Predictions of a model fitted to DFT for possibly hypothetical materials (not simulated directly)

ML-r²SCAN predicts that Ag2 Pt1 Sr2 (Cmcm, orthorhombic) has an estimated Eg of 0.00 eV.